Estimates, from a fitted model

For each compound: ML-estimated highest phonon frequency [meV]; ML-estimated Young's modulus [GPa]; ML-estimated shear modulus μ [GPa]; ML-estimated volume per atom V₀ [Å³]
Mo3Br8 36 20 7.7 28.5
Ni0.1Hg1.9MnF6 60 49 18.6 14.24
Li2SiF6 96 65 28.0 10.10
LuFe3B4O12 160 180 66 9.77
Sr2(OK)3Cl 50 52 20.0 22.6
Ba0.37Cu0.63S 44 61 24.1 21.1
Mg2MnMoO6 98 150 57 11.13
Pt3Se4 28 90 33.4 19.62
Rb3Bi2Cl9 35 20 7.8 32.0
GaN0.98As0.02 85 280 116 11.62
H13BrC16N10 440 14 5.7 11.08
KScTe2 29 49 19.8 32.0
Cr15YO24 86 290 116 9.77
C6LiN8Rb2Zn 280 25 9.8 17.28
F3LiNa 61 38 14.7 11.44
GdMnP 41 150 60 18.55